## RbI(100) covered by Ru<sub>2</sub>B<sub>3</sub>(10-12)
ML-r2SCAN+rVV10 results
remark: this method failed a lab check
work of separation: 0.65 J/m2